These calculated values have been blurred a little, so none is exact.

This section concerns a V_C-Al_Si pair in 4H-silicon carbide, whose complex binding energy (Al_Si⁻¹ + V_C⁺¹ → (Al_Si-V_C)⁰, positive = bound) in approximate DFT-HSE06 is 1.4 eV.
According to approximate DFT-r2SCAN, the complex binding energy (Sn_Zn⁺² + Hᵢ⁺¹ → (Sn_Zn-Hᵢ)⁺³, positive = bound) for a Hᵢ-Sn_Zn pair in zinc oxide (remark: Sn_Zn–H_i(+3) is lower with its parts further apart) equals about -0.52 eV.
When a Hᵢ-Si_Ge pair in quartz-type germanium dioxide (remark: the host may rearrange around Si_Ge–H_i(-1); the host may rearrange around H_i(-1)) is treated with approximate PBE0, the complex binding energy (Si_Ge⁰ + Hᵢ⁻¹ → (Si_Ge-Hᵢ)⁻¹, positive = bound) is 0.02 eV.
The complex binding energy (Si_Hf⁺² + Ti_Hf⁰ → (Si_Hf-Ti_Hf)⁺², positive = bound) that approximate DFT-r2SCAN assigns to Si on Hf's site next to Ti on Hf's site in HfSiO4 (I41/amd) (remark: the host may rearrange around Si_Hf–Ti_Hf(+2); the host may rearrange around Si_Hf(+2)) is about 0.57 eV.
For a P_Ge-N_O pair in alpha-quartz germanium dioxide (P3₁21), we find the approximate DFT-HSE06 complex binding energy (EF at midgap, positive = bound) to be 1.1 eV.
Entry for a Hᵢ-B_Be pair in wurtzite beryllium oxide: approximate PBE0 complex binding energy (B_Be⁻¹ + Hᵢ⁻¹ → (B_Be-Hᵢ)⁻², positive = bound) = about 1.2 eV.
Applied to a Ta_Hf-Mg_Hf pair in ordered Hf₀.₅Zr₀.₅O₂ (Pc, ordered alloy structure), approximate DFT-HSE06 gives the complex binding energy (Mg_Hf⁻² + Ta_Hf⁺¹ → (Mg_Hf-Ta_Hf)⁻¹, positive = bound) as 0.61 eV.
The approximate DFT-HSE06 result for the complex binding energy (B_Si⁻¹ + Cᵢ⁺¹ + h⁺ → (B_Si-Cᵢ)⁺¹, positive = bound) of B on Si's site next to interstitial C in diamond cubic Si (Fd-3m) is about 2.08 eV.
Result for an O_P-Mg_Ga pair in gallium phosphide, approximate DFT-HSE06 level, complex binding energy (Mg_Ga⁻¹ + O_P⁺¹ → (Mg_Ga-O_P)⁰, positive = bound): about 1.5 eV.
System: C on N's site next to Hf on Al's site in wurtzite AlN (P63mc); functional: approximate DFT-r2SCAN; complex binding energy (C_N⁻¹ + Hf_Al⁰ → (C_N-Hf_Al)⁻¹, positive = bound): 0.0 eV.
The short answer is that the approximate PBE0 complex binding energy (Ba_Hf⁻² + C_O⁺⁶ → (Ba_Hf-C_O)⁺⁴, positive = bound) for Ba on Hf's site next to C on O's site in monoclinic HfO2 (P21/c) (remark: the host may rearrange around Ba_Hf–C_O(+4); Ba_Hf–C_O(+4) may not be converged; the host may rearrange around C_O(+6); C_O(+6) may not be converged) is about 4.3 eV.
The value we adopt for the approximate DFT-HSE06 complex binding energy (Mg_Zr⁰ + Si_Zr⁰ → (Mg_Zr-Si_Zr)⁰, positive = bound) of Mg on Zr's site next to Si on Zr's site in monoclinic ZrO2 (P21/c) (remark: the host may rearrange around Mg_Zr–Si_Zr(0)) is 1.4 eV.
Next is an Y_Zr-C_O pair in monoclinic zirconia, where approximate PBE0 puts the complex binding energy (C_O⁰ + Y_Zr⁻¹ → (C_O-Y_Zr)⁻¹, positive = bound) at about 0.6 eV.
Applied to a La_Zr-La_Hf pair in ordered Hf₀.₅Zr₀.₅O₂ (Pc, ordered alloy structure), approximate DFT-HSE06 gives the complex binding energy (La_Hf⁰ + La_Zr⁰ → (La_Hf-La_Zr)⁰, positive = bound) as 0.1 eV.
The approximate DFT-HSE06 complex binding energy (Al_La⁰ + Si_La⁺¹ → (Al_La-Si_La)⁺¹, positive = bound) for a Si_La-Al_La pair in hexagonal lanthanum oxide (P-3m1) is -0.28 eV.
Our approximate DFT-HSE06 estimate of the complex binding energy (EF at the CBM, positive = bound) for Ca on La's site next to Sr on La's site in rhombohedral LaAlO3 (R-3c) is about -0.1 eV.
